Estimated by a model fitted to DFT

ML-r²SCAN+rVV10 gives tetragonal Pb2ZrTiO6(100) [perovskite (110)] on tetragonal MnF2(100) a W_sep of 1.34 J/m^2.